Surrogate-model predictions

## monoclinic HfO2, nearest-neighbour configuration of Mn at an interstitial site and Sc on the Hf sublattice
ML-HSE06 results
charge-conserving binding energy for Sc_Hf(-1) + Mn_i(0) → Sc_Hf–Mn_i(-1): 0.24 eV

## 4H-SiC, C_i-Li_i pair
ML-HSE06 results
remark: shallow levels aren't counted
ε(+2/+1) above the valence band maximum: 0.75 eV